Bi₂Sb₄Au₃ in C2/m by ML-r2SCAN → phonon free energy Fph(1000 K) -574 meV atom⁻¹
Er3CoC4 in Immm by ML-r2SCAN → phonon free energy Fph(1000 K) -238 meV atom⁻¹
Y₅Si₂O₁₂ in C2/m by ML-r2SCAN → phonon free energy Fph(1000 K) -197 meV atom⁻¹
Mg2RhIrO6 in R3 by ML-r2SCAN → phonon free energy Fph(1000 K) -180 meV atom⁻¹
barium calcium gold phosphide (BaCaAu₂P₂) in P-3m1 by ML-r2SCAN → phonon free energy Fph(1000 K) -459 meV atom⁻¹
LaYP₂O₈ in C2 by ML-r2SCAN → phonon free energy Fph(1000 K) -170 meV atom⁻¹
N₂H₆MnO₆P₂ in P-1 by ML-r²SCAN+rVV10 → phonon free energy Fph(1000 K) -8 meV atom⁻¹
Pr₂SiS₅ in Pbam by ML-r2SCAN → phonon free energy Fph(1000 K) -340 meV atom⁻¹
lithium nickel sulfide (Li₂NiS₂) in Immm by ML-r²SCAN+U → phonon free energy Fph(1000 K) -273 meV atom⁻¹
Cs2Hg2PdBr8 in C2/m by ML-r²SCAN+rVV10 → phonon free energy Fph(1000 K) -587 meV atom⁻¹
ZnGa₂Te₃S in P1 by ML-r²SCAN+rVV10 → phonon free energy Fph(1000 K) -441 meV atom⁻¹
RbCu₃B₂PbSe₆ in P-3m1 by ML-r²SCAN+rVV10 → phonon free energy Fph(1000 K) -434 meV atom⁻¹
terbium scandium sulfide (Tb₃ScS₆) in P2₁/m by ML-r²SCAN+rVV10 → phonon free energy Fph(1000 K) -357 meV atom⁻¹
Bi2TiO5 in Cmcm by ML-r2SCAN → phonon free energy Fph(1000 K) -290 meV atom⁻¹
strontium titanium niobium oxide (Sr₃TiNb₂O₉) in P-3m1 by ML-r²SCAN+U → phonon free energy Fph(1000 K) -249 meV atom⁻¹
BiMnS₂Cl in C2/m by ML-r2SCAN → phonon free energy Fph(1000 K) -422 meV atom⁻¹